According to ML-HSE06 + SOC, an InxGa1−xAs (x = 0.625)/AlAs1−xSbx (x = 0.5625) heterostructure on a (110) InAs substrate has a predicted band gap Eg of In0.625Ga0.375As of 0.251 eV. At the ML-HSE06 + SOC level, ZnS0.4375Te0.5625/GaAs0.8125P0.1875 on GaAs(110) shows a predicted band gap Eg of ZnS0.4375Te0.5625 of 2.02 eV. At the ML-HSE06 + SOC level, a Si1−xGex (x = 0.96875)/Si0.28125Ge0.59375Sn0.125 heterostructure on a (110) Ge substrate shows a predicted band gap Eg of Si0.03125Ge0.96875 of 0.72 eV. According to ML-HSE06 + SOC, an InAs1−xPx (x = 0.5625)/In0.5Al0.5P0.5Sb0.5 heterostructure on a (001) In0.9375Ga0.0625P substrate has a predicted band gap Eg of InAs0.4375P0.5625 of 0.88 eV. According to ML-HSE06 + SOC, an InAs1−xPx (x = 0.625)/Zn0.875Cd0.125S0.5Te0.5 heterostructure on a (001) InAs substrate has a predicted band gap Eg of InAs0.375P0.625 of 0.74 eV. According to ML-HSE06 + SOC, an InxGa1−xAs (x = 0.8125)/InxAl1−xSb (x = 0.125) heterostructure on a (001) InAs substrate has a predicted band gap Eg of In0.8125Ga0.1875As of 0.278 eV. According to ML-HSE06 + SOC, In0.625Ga0.375As/Hg0.25Zn0.75Te on Cd0.25Mg0.75Se(110) has a predicted band gap Eg of In0.625Ga0.375As of 0.367 eV. At the ML-HSE06 + SOC level, a HgxCd1−xS (x = 0.0625)/AlAs heterostructure on a (001) Hg0.0625Cd0.9375S substrate shows a predicted band gap Eg of Hg0.0625Cd0.9375S of 1.95 eV. According to ML-HSE06 + SOC, In0.625Ga0.375As0.9375P0.0625/ZnSe0.8125Te0.1875 on GaAs(001) has a predicted band gap Eg of In0.625Ga0.375As0.9375P0.0625 of 0.65 eV. According to ML-HSE06 + SOC, an AlxGa1−xAs (x = 0.75)/In0.125Al0.6875Ga0.1875As heterostructure on a (001) GaAs substrate has a predicted band gap Eg of Al0.75Ga0.25As of 1.97 eV. According to ML-HSE06 + SOC, a ZnxCd1−xSe (x = 0.4375)/InAs heterostructure on a (001) In0.375Al0.625As substrate has a predicted band gap Eg of Zn0.4375Cd0.5625Se of 1.67 eV. At the ML-HSE06 + SOC level, an In0.5Ga0.5As0.9375Sb0.0625/AlAs1−xSbx (x = 0.75) heterostructure on a (001) InP substrate shows a predicted band gap Eg of In0.5Ga0.5As0.9375Sb0.0625 of 0.546 eV. At the ML-HSE06 + SOC level, an AlSb/In0.4375Ga0.5625As0.8125P0.125Sb0.0625 heterostructure on a (001) InP substrate shows a predicted band gap Eg of AlSb of 1.06 eV. At the ML-HSE06 + SOC level, a GaAs/In0.375Al0.5Ga0.125As0.25P0.75 heterostructure on a (001) GaAs0.8125P0.1875 substrate shows a predicted band gap Eg of GaAs of 1.34 eV. According to ML-HSE06 + SOC, an In0.9375Al0.0625As0.6875P0.3125/In0.25Ga0.75As0.1875Sb0.8125 heterostructure on a (001) InP substrate has a predicted band gap Eg of In0.9375Al0.0625As0.6875P0.3125 of 0.76 eV. At the ML-HSE06 + SOC level, a HgxZn1−xTe (x = 0.375)/Al0.125Ga0.875As0.3125Sb0.6875 heterostructure on a (110) GaSb substrate shows a predicted band gap Eg of Hg0.375Zn0.625Te of 0.98 eV. According to ML-HSE06 + SOC, Si0.3125Ge0.625Sn0.0625/AlAs0.5P0.5 on AlAs0.125P0.875(001) has a predicted band gap Eg of Si0.3125Ge0.625Sn0.0625 of 0.69 eV. According to ML-HSE06 + SOC, Al0.1875Ga0.8125As0.75P0.25/ZnSe on GaAs(110) has a predicted band gap Eg of Al0.1875Ga0.8125As0.75P0.25 of 1.69 eV. At the ML-HSE06 + SOC level, Al0.5625Ga0.4375Sb/In0.4375Ga0.5625As0.75Sb0.25 on In0.0625Al0.4375Ga0.5As0.5Sb0.5(001) shows a predicted band gap Eg of Al0.5625Ga0.4375Sb of 1.02 eV. According to ML-HSE06 + SOC, an InxAl1−xAs (x = 0.4375)/GaAs1−xSbx (x = 0.1875) heterostructure on a (001) GaAs substrate has a predicted band gap Eg of In0.4375Al0.5625As of 1.65 eV. According to ML-HSE06 + SOC, an InAs1−xPx (x = 0.375)/AlP1−xSbx (x = 0.75) heterostructure on a (001) In0.5625Al0.4375P substrate has a predicted band gap Eg of InAs0.625P0.375 of 0.70 eV. According to ML-HSE06 + SOC, a GaP/MgS0.8125Se0.125Te0.0625 heterostructure on a (110) GaAs0.5625P0.4375 substrate has a predicted band gap Eg of GaP of 2.02 eV. According to ML-HSE06 + SOC, an Al0.5Ga0.5As0.875Sb0.125/InxAl1−xP (x = 0.1875) heterostructure on a (110) GaAs substrate has a predicted band gap Eg of Al0.5Ga0.5As0.875Sb0.125 of 1.58 eV. According to ML-HSE06 + SOC, an InP/InxAl1−xAs (x = 0.5) heterostructure on a (001) MgS0.375Se0.625 substrate has a predicted band gap Eg of InP of 1.42 eV. According to ML-HSE06 + SOC, an InxGa1−xSb (x = 0.5)/Al0.9375Ga0.0625As0.0625Sb0.9375 heterostructure on a (001) GaSb substrate has a predicted band gap Eg of In0.5Ga0.5Sb of 0.316 eV. At the ML-HSE06 + SOC level, an In0.1875Al0.125Ga0.6875As/AlAs1−xPx (x = 0.375) heterostructure on a (001) GaAs substrate shows a predicted band gap Eg of In0.1875Al0.125Ga0.6875As of 1.23 eV. According to ML-HSE06 + SOC, a Cd0.8125Mg0.1875S0.8125Te0.1875/In0.0625Al0.25Ga0.6875As0.4375Sb0.5625 heterostructure on a (110) InP substrate has a predicted band gap Eg of Cd0.8125Mg0.1875S0.8125Te0.1875 of 1.82 eV. According to ML-HSE06 + SOC, a GaAs/AlAs1−xPx (x = 0.5625) heterostructure on a (110) In0.49Ga0.51As substrate has a predicted band gap Eg of GaAs of 0.59 eV. At the ML-HSE06 + SOC level, a GaP1−xSbx (x = 0.625)/Hg0.1875Zn0.8125Se0.8125Te0.1875 heterostructure on a (110) InAs substrate shows a predicted band gap Eg of GaP0.375Sb0.625 of 0.396 eV. According to ML-HSE06 + SOC, a HgxZn1−xTe (x = 0.125)/InxGa1−xAs (x = 0.5) heterostructure on a (001) GaSb substrate has a predicted band gap Eg of Hg0.125Zn0.875Te of 1.58 eV. At the ML-HSE06 + SOC level, an InAs1−xSbx (x = 0.125)/In0.1875Al0.3125Ga0.5Sb heterostructure on a (110) GaSb substrate shows a predicted band gap Eg of InAs0.875Sb0.125 of 0.133 eV. According to ML-HSE06 + SOC, InAs0.5P0.5/GaAs0.75Sb0.25 on InP(001) has a predicted band gap Eg of InAs0.5P0.5 of 0.83 eV.